NdYSc2O6 (space group R-3c) / ML-DFT (r2SCAN) / effective hole mass 1.51 mₑ